Rough figures, taken from calculations and perturbed at random

Formula	Symmetry	Case	Method	Remark	Result
ZnTe	F-43m	Cl on the Te sublattice next to Al on the Zn sublattice	approximate HSE06	Al_Zn–Cl_Te can rearrange into a lower defect	binding energy (attraction positive) for Al_Zn(+1) + Cl_Te(+1) → Al_Zn–Cl_Te(+2) 0.17 eV
HfO2	Pca21	Sc at a Hf site beside a N atom occupying an O site	approximate HSE06	the host may rearrange around N_O–Sc_Hf(+4); N_O–Sc_Hf(+4) may not be converged; the host may rearrange around N_O(+5); N_O(+5) may not be converged	binding energy (positive if they attract) (N_O(+5) + Sc_Hf(-1) → N_O–Sc_Hf(+4)) 1.15 eV
4H-SiC	-	As substituting for Si paired with O at a C site	approximate HSE06	-	stabilization energy of the pair in As_Si(+1) + O_C(0) → As_Si–O_C(+1) 2.11 eV
wurtzite AlN	-	Y_Al-N_i pair	approximate HSE06	-	binding energy when E_F lies at mid-gap 0.52 eV
monoclinic ZrO2	-	Ga substituting for Zr as a nearest neighbour of one Ta atom in place of a host Zr atom	approximate HSE06	the host may rearrange around Ga_Zr–Ta_Zr(+2); the host may rearrange around Ga_Zr(+1)	association energy for Ga_Zr(+1) + Ta_Zr(+1) → Ga_Zr–Ta_Zr(+2) 0.24 eV
β-Ga2O3	-	Si on Ga's site next to a vacancy of Ga	approximate HSE06	the host may rearrange around Si_Ga–v_Ga(+1); Si_Ga–v_Ga can rearrange into a lower defect; v_Ga can rearrange into a lower defect	binding energy of the pair in charge state +1 0.52 eV
α-Al2O3	-	N at an O site next to a missing Al atom	approximate HSE06	N_O–v_Al(+2) can rearrange into a lower defect; N_O–v_Al can rearrange into a lower defect; v_Al can rearrange into a lower defect	binding energy (positive if they attract) (N_O(+2) + v_Al(0) → N_O–v_Al(+2)) 5.57 eV
wurtzite GaN	P63mc	nearest-neighbour pair of the N interstitial and Sc at a site normally held by Ga	approximate HSE06	-	binding energy in the neutral charge state 0.84 eV
c-Si	-	first-neighbour pair formed by As substituting for Si and Se at a site normally held by Si	approximate HSE06	-	neutral-state association energy 1.54 eV
quartz-type GeO2	-	Si_Ge-Y_Ge pair	approximate HSE06	Si_Ge–Y_Ge can rearrange into a lower defect; Y_Ge can rearrange into a lower defect	binding energy with the Fermi level at mid-gap -0.19 eV
cubic InP	F-43m	P on In's site next to Si on In's site	approximate HSE06	-	binding energy (Fermi level at mid-gap) -0.08 eV
beta-Si3N4	-	nearest-neighbor pair of a missing N atom and Ge replacing a Si atom	approximate HSE06	-	binding energy evaluated at the valence band's top 0.13 eV
HfZrO4	Pc	Sr on Hf's site next to Ta on Hf's site, an ordered alloy	approximate HSE06	the host may rearrange around Sr_Hf–Ta_Hf(+1)	binding energy (positive if they attract) (Sr_Hf(0) + Ta_Hf(+1) → Sr_Hf–Ta_Hf(+1)) 0.24 eV
alpha-quartz SiO2	P3221	complex of substitutional F on the O sublattice and N in place of one O atom	approximate HSE06	-	binding energy (positive if they attract) (Fermi level at the conduction band's bottom) -0.69 eV
SiGe, ordered as zinc blende (the real alloy is random)	-	nearest-neighbour configuration of the Sn_Ge substitutional defect and the Ga_Si substitutional defect	approximate HSE06	Sn_Ge(0) can rearrange into a lower defect	binding energy for E_F pinned at the valence band's top -0.16 eV
zinc-blende ZnSe	F-43m	one Li atom in place of a host Zn atom as a nearest neighbour of interstitial H	approximate HSE06	-	binding energy associated with Li_Zn(-1) + H_i(+1) → Li_Zn–H_i(0) 0.39 eV
bixbyite In2O3	Ia-3	N occupying one O site next to substitutional Si on the In site	approximate HSE06	N_O–Si_In(+5) has rearranged away from the named sites; N_O–Si_In(+5) may not be converged; the host may rearrange around N_O–Si_In(+5)	binding energy of the pair in charge state +5 0.46 eV